Machine-learning estimates, not calculations

estimated r²SCAN+rVV10 predicts that the Au(001)/LiF(110) (rock salt type) interface (remark: this method failed a lab check: a work of adhesion's change between two substrates) has an interfacial work of separation of 0.5 J m⁻².
estimated r²SCAN+rVV10 predicts that P-6m2 NbN(10-10) on P-3m1 Ta2C(01-11) has an interfacial work of separation of 3.7 J m⁻².
estimated r²SCAN+rVV10 predicts that PdGe(111)/Nb₅B₆(010) has an interfacial work of separation of 3.6 J m⁻².
estimated r²SCAN+rVV10 gives the Rh(111)/NaTaO₃(010) (orthorhombic perovskite type) interface (remark: this method failed a lab check: a work of adhesion's change between two substrates) an interfacial work of separation of 0.8 J m⁻².